# Values estimated by a neural network for materials that may not exist

Task: estimate the ML-r2SCAN result for tetragonal intermetallic Ti₅Mn₄Al (space group P4/mmm, #123).
Answer: interband ε2 (0.5 eV) 57

Q: What does ML-r2SCAN give for rhombohedral Ba₂Sr₁₀Ca₂ScAl₄ (space group R3̄m, #166)?
A: The interband ε2 (0.5 eV) is 51.

Q: What does ML-r2SCAN give for tetragonal intermetallic InIr₂ (space group I4/mcm, #140)?
A: The interband ε2 (0.5 eV) is 55.

Task: estimate the ML-r2SCAN+rVV10 result for tetragonal intermetallic Ba₃InCu₆Au₂ (space group P4/mmm, #123).
Answer: interband ε2 (0.5 eV) 43.9

Task: estimate the ML-r2SCAN result for tetragonal intermetallic ScY₅ (space group P4/mmm, #123).
Answer: interband ε2 (0.5 eV) 39.5

Task: estimate the ML-r2SCAN result for tetragonal Zr₂TaMn₅B₂ (zirconium tantalum manganese boride) (space group P4/mbm, #127).
Answer: interband ε2 (0.5 eV) 52

Task: estimate the ML-r2SCAN result for tetragonal La₂Ge₄PtGa₃ (space group P4̄2m, #111).
Answer: interband ε2 (0.5 eV) 66

Task: estimate the ML-r2SCAN result for orthorhombic Ba₂CuSeIn₄ (space group Amm2, #38).
Answer: interband ε2 (0.5 eV) 42.9

Task: estimate the ML-r2SCAN result for NdInTi (space group P63mc).
Answer: interband ε2 (0.5 eV) 37.1

Q: What does ML-r2SCAN give for tetragonal YPt₇Ga₂P₂ (yttrium platinum gallium phosphide) (space group I4/mmm, #139)?
A: The interband ε2 (0.5 eV) is 40.1.

Q: What does ML-r2SCAN give for NbHfZn4 (space group F-43m)?
A: The interband ε2 (0.5 eV) is 68.

Task: estimate the ML-r2SCAN result for orthorhombic Y₂NiSi (yttrium nickel silicide) (space group Amm2, #38).
Answer: interband ε2 (0.5 eV) 40.6

Q: What does ML-r2SCAN give for orthorhombic intermetallic Sm₃Pd₉Al₂ (space group Immm, #71)?
A: The interband ε2 (0.5 eV) is 68.

Task: estimate the ML-r2SCAN result for V3CoY3Ge2 (space group P-62m).
Answer: interband ε2 (0.5 eV) 35.4

Q: What does ML-r2SCAN give for tetragonal Ge₄WRu₅ (space group P4/mmm, #123)?
A: The interband ε2 (0.5 eV) is 41.6.

Q: What does ML-r2SCAN give for Li6Nb3B2Pt4C2N3 (space group Pmmn)?
A: The interband ε2 (0.5 eV) is 21.9.

Q: What does ML-r2SCAN give for cubic Sr₂MgTaO₆ (strontium magnesium tantalum oxide) (space group Fm3̄m, #225)?
A: The interband ε2 (0.5 eV) is 5.4.

Q: What does ML-r2SCAN give for monoclinic intermetallic SrPtAl₃ (space group P2₁/m, #11)?
A: The interband ε2 (0.5 eV) is 60.

Task: estimate the ML-r2SCAN result for orthorhombic V₂PbP (vanadium lead phosphide) (space group Cmcm, #63).
Answer: interband ε2 (0.5 eV) 41.2

Q: What does ML-r2SCAN+rVV10 give for tetragonal Ca₅AuTe₄ (calcium gold telluride) (space group I4/m, #87)?
A: The interband ε2 (0.5 eV) is 8.3.

Task: estimate the ML-r2SCAN result for YPd7As2 (space group I4/mmm).
Answer: interband ε2 (0.5 eV) 36.6

Q: What does ML-r2SCAN give for tetragonal intermetallic In₁₂GaSn₃ (space group P4/mmm, #123)?
A: The interband ε2 (0.5 eV) is 132.

Task: estimate the ML-r2SCAN result for tetragonal Ti₆Co₃Rh₂C₆ (titanium cobalt rhodium carbide) (space group P4mm, #99).
Answer: interband ε2 (0.5 eV) 47

Task: estimate the ML-r2SCAN result for tetragonal intermetallic MgGa₁₄CuIr₂ (space group I4₁/amd, #141).
Answer: interband ε2 (0.5 eV) 91